Task: estimate the ML-r2SCAN+rVV10 result for amorphous tellurium niobium aluminum oxide (Nb/(Te+Nb+Al) = 0.26, Al/(Te+Nb+Al) = 0.03) (remark: a learned potential made the glass).
Answer: Young modulus 53 GPa